ML estimates for known or invented materials (not simulated directly).

ML-r2SCAN run on Hf3OS5 (space group P21/m) finished: mean energy of the longitudinal polar phonons = 40.4 meV
ML-r2SCAN run on KTcS2 (space group P63/mmc) finished: mean energy of the longitudinal polar phonons = 25.1 meV
ML-r2SCAN run on Zr7Cu14Ge2Te14Se8S (space group P21) finished: mean energy of the longitudinal polar phonons = 21.4 meV
ML-r2SCAN run on MgGeS3 (space group I41/a) finished: mean energy of the longitudinal polar phonons = 38.4 meV
ML-r2SCAN run on Tl4AgNb3O14 (space group R-3m) finished: mean energy of the longitudinal polar phonons = 53.8 meV
ML-r2SCAN run on BaSnF6 (space group P21/c) finished: mean energy of the longitudinal polar phonons = 34.2 meV
ML-r2SCAN run on SrGaGeBr (space group P3m1) finished: mean energy of the longitudinal polar phonons = 21.3 meV
ML-r²SCAN+rVV10 and r²SCAN run on In2Te2Se (space group Imm2) finished: mean energy of the longitudinal polar phonons = 17.6 meV
ML-r²SCAN+rVV10 and r²SCAN run on K2Sn2Te3 (space group C2/c) finished: mean energy of the longitudinal polar phonons = 14.5 meV
ML-r2SCAN run on Cs2LiPO4 (space group Cmc21) finished: mean energy of the longitudinal polar phonons = 35.3 meV
ML-r2SCAN run on BaBi2O4 (space group Pnma) finished: mean energy of the longitudinal polar phonons = 47.1 meV
ML-r2SCAN run on Sc2Fe3CuSb3S9 (space group F-43m) finished: mean energy of the longitudinal polar phonons = 29.9 meV
ML-r2SCAN run on Cu2ZrTeO2 (space group C2/m) finished: mean energy of the longitudinal polar phonons = 39.7 meV
ML-r²SCAN+rVV10 and r²SCAN run on RbBa3YMg12Te14S3 (space group P-1) finished: mean energy of the longitudinal polar phonons = 21.8 meV
ML-r2SCAN run on Bi2SeS2 (space group Pnma) finished: mean energy of the longitudinal polar phonons = 22.3 meV
ML-r²SCAN+rVV10 and r²SCAN run on Mg3TeSe2 (space group C2/c) finished: mean energy of the longitudinal polar phonons = 35.4 meV
ML-r2SCAN run on Ca5(AsO4)3F (space group P63/m) finished: mean energy of the longitudinal polar phonons = 51.7 meV
ML-r²SCAN+rVV10 and r²SCAN run on Sr4Bi2Te (space group I4mm) finished: mean energy of the longitudinal polar phonons = 13.0 meV
ML-r²SCAN+rVV10 and r²SCAN run on SbAlP2Se6 (space group R3) finished: mean energy of the longitudinal polar phonons = 22.6 meV
ML-r2SCAN run on CuTaWO7 (space group Amm2) finished: mean energy of the longitudinal polar phonons = 64.1 meV
ML-r2SCAN run on RbMg4Sb3O12 (space group R3) finished: mean energy of the longitudinal polar phonons = 68.5 meV
ML-r2SCAN run on Ba5N2S2 (space group C2/m) finished: mean energy of the longitudinal polar phonons = 34.7 meV
ML-r2SCAN run on ZnGa2Se4 (space group P-42m) finished: mean energy of the longitudinal polar phonons = 29.5 meV
ML-r²SCAN+rVV10 and r²SCAN run on Sr2SiS4 (space group Ama2) finished: mean energy of the longitudinal polar phonons = 28.2 meV